crystal; space group; theory; remark; result
Ca4Sb2O; I4/mmm; ML-r²SCAN shifted to the HSE06 gap; -; refractive index at 589 nm (along c) 3.19
TbMg2NbN4; Pmn21; ML-r2SCAN meta-GGA; 4f levels left out; gap slope with pressure 15 meV/GPa
MgTiO3; Cmcm; ML-r²SCAN shifted to the HSE06 gap; -; Abbe number 21.0
CuCrNpP4; Imma; ML-r²SCAN+rVV10; -; net moment 0.001 μB per atom
Ca2Ti3ZnO9; Pm-3m; ML-r²SCAN + spin-orbit coupling; -; valence spin splitting 0.00 meV
Sr29Sm2O32; I4/mmm; ML-r²SCAN shifted to the HSE06 gap; -; efficiency of an ideal solar cell 0.5 μm thick by direct absorption 0.0 %
BaPt2Zn3; P6/mmm; ML-r2SCAN meta-GGA; -; mean interband ε2 from 800 to 2500 nm 31.0
PtTa2Se6; C2/m; ML-r²SCAN+rVV10; -; cohesive energy 5.16 eV/atom
Sr3InGaO6; R-3c; ML-r2SCAN meta-GGA; -; electron mass (along c) 0.32 m_e
K3YH6; P-1; ML-HSE06 hybrid DFT; -; net moment 0.000 μB per atom
ScGa3N4; Amm2; ML-r²SCAN, of the electrons alone, at long wavelengths; -; refractive index 2.44
Li2NpPuSe4; P2/m; ML-r2SCAN meta-GGA; -; distance to the next conduction band of its spin 0.02 eV